Estimates, from a fitted model

# ML-estimated band-gap energy [eV]; ML-estimated atomic volume Ω [Å³]; ML-estimated bulk modulus K [GPa]
Lu2Se3 (P2_1/m) 2.2, 26.7, 54
Zn0.08Mn0.92Ga2Se4 2.5, 24.7, 44.1
V2O4F5 2.8, 13.54, 16.9
CsInSn1.96Ge0.04Se6 1.9, 31.7, 19.6
SrBrCl 6.7, 28.6, 34.9
Ga4CdP4S 2.2, 21.1, 80
Li3.933Na0.437Ga0.89Sn0.24Se4 (P-3m1) 2.6, 21.2, 31.7
RbIn0.97Yb0.03W2O8 4.6, 18.63, 32.9